Compound & Symmetry & System & Method & Remark & Result \\
\hline
SrMg2S3 & P-3m1 & F on S's site, in the growth that favours it most & ML-r2SCAN with HSE06 band edges & further charges may be stable & energy of defect formation with the Fermi level at the gap centre -0.11 eV \\
Na$_{2}$Cd$_{6}$In$_{3}$AgS$_{12}$ & P4/mmm, #123 & - & ML-r2SCAN meta-GGA & - & estimated VBM–CBM gap 0.09 eV \\
ordered Sr$_{0.875}$Ca$_{0.125}$Sn$_{2}$Au$_{3}$ & P2$_{1}$/m, #11 & (101) surface & ML-r2SCAN meta-GGA & - & work function 4.03 eV \\
Bi$_{10}$Pb$_{3}$Si$_{3}$ & Pm, #6 & - & ML-r2SCAN meta-GGA & - & shear modulus of elasticity 12.8 GPa \\
ZrB$_{2}$/Si (110), with C segregation & - & - & ML-r2SCAN meta-GGA & - & energy per unit interface area 1.71 J/m^2 \\
amorphous (Al$_{0.8}$Ga$_{0.2}$)$_{2}$O$_{3}$ & - & - & ML-HSE06 hybrid DFT & a learned potential made the glass & estimated E$_{g}$ including tail states 4.88 eV \\
Mg$_{3}$Ru$_{8}$Ag & R3m, #160 & (01$\bar{1}$2) surface & ML-r2SCAN meta-GGA & - & specific surface energy 1.98 J/m^2 \\
RaLa$_{2}$V$_{2}$Zn$_{3}$O$_{12}$ & I4/mcm, #140 & absolute temperature 300 K & ML-r2SCAN meta-GGA & - & isotopically pure κ$_{ph}$ 2.23 W/(m K) \\
niobium diarsenide (NbAs$_{2}$) & P3$_{2}$21, #154 & - & ML-r2SCAN meta-GGA & - & ρ(300 K) 75 μΩ cm \\
amorphous Hf$_{18.4}$Zr$_{16}$Sr$_{4.7}$O$_{36}$N$_{25}$ & - & - & ML-r2SCAN+rVV10 & a learned potential made the glass & material density 7.37 g/cm3 \\
YTaO2(SeO3)2 & Cmce & (001) surface, from the bulk band edges & ML-HSE06 hybrid DFT & - & ionization potential 7.16 eV \\
GdAlO$_{3}$ (100) on trigonal SiO$_{2}$ (10$\bar{1}$1), coincidence cell 2 & - & - & ML-r2SCAN+rVV10 with HSE06 band edges & 4f levels left out & valence band discontinuity ΔE$_{v}$ (positive if higher in the film) 1.37 eV \\
Ca4La2Si7PdO22 & P21/c & - & ML-r2SCAN meta-GGA & without LO-TO splitting & highest-frequency Γ mode without LO–TO splitting 1105 1/cm \\
B7 Be2 Cu1 I1 O13 & Pmmn, no. 59 & - & ML-r2SCAN meta-GGA & - & shear modulus of elasticity 89 GPa \\
Er2CTe & R-3m & - & ML-r2SCAN+rVV10 & 4f levels left out & estimated VBM–CBM gap 0.00 eV \\
RhAg$_{2}$Zn$_{3}$ & Cmmm, #65 & (010) surface & an ML model of the study of adsorption in HSE06+D4 (starting from r2SCAN's structures) & - & HSE06-D4 adsorption energy of CO -0.63 eV \\